About these data: all values are estimated by a machine-learned model of the named method and are neither calculated nor measured. Some random noise has been added.

Estimated binding energy for neutral defects (energy cost of separating the pair) for a gallium-site vacancy next to a substitutional molybdenum impurity at the gallium site in zinc-blende GaP (F$\bar{4}$3m, no. 216) (surrogate HSE06): about 0.7 eV.
Surrogate HSE06 | an Al vacancy paired with a P dopant on an Al site (V_Al–P_Al) in rhombohedral perovskite lanthanum aluminate | binding energy (positive if they attract) (between neutral defects) | about 6.3 eV
Method: surrogate HSE06; property: binding energy (neutral pair relative to its separate neutral parts, positive if bound); structure: the first-neighbour pair formed by B on the Mo sublattice and Cl substituting for S in monolayer MoS2; value: 2.6 eV.
Checked the surrogate HSE06 pairing energy (neutral defects, isolated defects minus complex) for the La-O pair (La_C–O_C) in cubic C (Fd-3m, no. 227) and got about 6.55 eV.
The surrogate HSE06 E_bind (energy released on pairing) for neutral pair from neutral constituents for interstitial Hf next to interstitial Mn in zinc-blende AlAs (F-43m) is about 1.1 eV.
In the case of Cu<sub>C</sub>–Te<sub>C</sub> in cubic diamond (carbon), the binding energy (positive if they attract) (between neutral defects) from surrogate HSE06 is 4.53 eV.
Using surrogate HSE06, we find that the association energy (energy released on pairing) for neutral defects for S on O's site next to interstitial Au in HfZrO4 (Pc, an ordered alloy) is about 0.7 eV.
Next is interstitial F next to interstitial Mn in monoclinic ZrO2 (P21/c), where surrogate HSE06 puts the association energy (neutral defects, positive = bound) at about 4.3 eV.
The E_bind for neutral pair from neutral constituents (energy released on pairing) that surrogate HSE06 assigns to a Zn dopant on a Sr site neighboring a Fe interstitial defect in tetragonal TiSrO₃ (I4/mcm, #140) is 2.7 eV.
The short answer is that the surrogate HSE06 binding energy (positive if they attract) (between neutral defects) for B_Sn-Ba_Sn in rutile SnO₂ (P4₂/mnm, #136) is 2.30 eV.
Surrogate HSE06 puts the Eb (isolated defects minus complex) for neutral defects for Mo on Ga's site next to interstitial Mo in zinc-blende GaSb (F-43m) at 1.9 eV.
